Estimates for ideal, clean interfaces

Formula; Functional; Remark; Work of separation [J/m²]
SiO2 (100) (I-42d) covered by LaPb3 (100); surrogate r2SCAN+rVV10; this method failed a lab check: work of separation; 1.95
P-421c Pd4S(100) on I4/mmm In(110); surrogate r2SCAN+rVV10; -; 3
Fd-3m TiW(110) [bcc (110)] on Fd-3m ZrMo2(110); surrogate r2SCAN+rVV10; -; 4.6
Ta2N (10-10) covered by NiAs (10-10); surrogate r2SCAN+rVV10; -; 2.91
Mg2NF (001) covered by MnPt (001); surrogate r2SCAN+rVV10; this method failed a lab check: work of separation; 1.83
Pm-3m SrHg(100) on P4/nmm WO3(001); surrogate r2SCAN+rVV10; this method failed a lab check: work of separation; 2.72
P63/mcm Zr5Si3(10-10) on Pnma LaCrO3(001); surrogate r2SCAN+rVV10; this method failed a lab check: work of separation; 3.34
TiC (100) covered by HfGe2 (021); surrogate r2SCAN+rVV10; -; 1.8
Li (110) deposited on Pd2Si (0001) (Fe2P type); surrogate r2SCAN+rVV10; this method has passed no lab check, and failed one on pairs that react; 2.31
K2Pt (111) covered by Ta (110); surrogate r2SCAN+rVV10; this method failed a lab check: work of separation; 2.01
F-43m NiMnSb(110) on P42/mnm MgF2(110); surrogate r2SCAN+rVV10; this method failed a lab check: work of separation; 0.5
SnF4 (001) covered by Ba3TiS5 (001); surrogate r2SCAN+rVV10; -; 0.95